Calculated results with some random noise added

formula & symmetry & case & theory & remark & result \\
\hline
m-HfO2 & - & zirconium–lanthanum complex (Zr_Hf–La_Hf) & approximate DFT-HSE06 & - & complex binding energy (EF at the CBM, isolated defects minus complex) 0 eV \\
GaN & - & gallium–iron complex (Ga_i–Fe_Ga) & approximate DFT-HSE06 & Fe_Ga–Ga_i(+1) has rearranged away from the named sites & complex binding energy (neutral pair from neutral constituents, isolated defects minus complex) 3.32 eV \\
α-Al2O3 & R-3c & zinc–carbon complex (Zn_Al–C_Al) & approximate DFT-HSE06 & C_Al–Zn_Al(-6) has rearranged away from the named sites; the host may rearrange around C_Al–Zn_Al(-6); C_Al–Zn_Al(-6) may not be converged; the host may rearrange around C_Al(-3) & complex binding energy (EF at the CBM, isolated defects minus complex) 1.66 eV \\
diamond cubic Si & Fd-3m & Ge on Si's site next to interstitial Ni & approximate DFT-HSE06 & Ge_Si–Ni_i(0) is lower with its parts further apart & complex binding energy (neutral pair from neutral constituents, isolated defects minus complex) 0.02 eV \\
alpha-quartz SiO2 & P3221 & arsenic–arsenic complex (As_Si–As_Si) & approximate DFT-HSE06 & - & complex binding energy ((As_Si-As_Si)²⁺ from As_Si⁺ + As_Si⁺, isolated defects minus complex) -1.48 eV \\